Estimates, from a fitted model

Table. ML-estimated formation enthalpy [eV/atom].
Mg7Al4Cr2Si6O28, -3.15
Ti<sub>0.7</sub>Nb<sub>0.3</sub>B<sub>1.92</sub>, -1.02
Co2C9O12, -0.91
Ga<sub>1.92</sub>Pd<sub>0.08</sub>O<sub>3</sub>, -2.20
RuIn<sub>2</sub>, -0.15
Na<sub>4</sub>Sb<sub>3</sub>NO<sub>11</sub>, -1.61
W<sub>2</sub>Mo<sub>3</sub>Se<sub>4</sub>Cl<sub>8</sub>O<sub>2</sub>, -1.07
RbIBr<sub>2</sub>, -1.12
Cu<sub>5</sub>La, -0.13
Hf4Pb, -0.25
Fe2SiO5 (Pnnm), -2.21
Y2Pt, -0.94
TcF4, -2.28
IrGd, -0.70
EuS<sub>2</sub>, -1.84
GaAl<sub>2</sub>Br, -0.45
RbTlSe<sub>2</sub>, -0.75
orthorhombic Pr<sub>4</sub>NClO<sub>8</sub> (Pmn2<sub>1</sub>, No. 31), -2.98
Ce<sub>2</sub>CsIBr<sub>6</sub>, -2.18
Mg<sub>2</sub>Ce, -0.12
Li<sub>2</sub>Ge<sub>2</sub>Se<sub>5</sub>, -0.70
Hf<sub>6</sub>O, -0.90
KB<sub>9</sub>O<sub>14</sub>, -2.68
RhNaCs<sub>2</sub>Cl<sub>6</sub>, -1.74
CuTl<sub>2</sub>Si<sub>2</sub>O<sub>6</sub>, -2.06
Mg<sub>4</sub>Ho<sub>5</sub>, -0.11
Co<sub>2</sub>PBr<sub>7</sub>, -0.61
HoK<sub>3</sub>Cl<sub>6</sub>, -2.43
Al<sub>2</sub>Se<sub>5</sub>, -0.75
YGa1.56Al0.44, -0.69
Ga<sub>2</sub>Sn, -0.02
W<sub>5</sub>Ho<sub>2</sub>O<sub>13</sub>, -2.57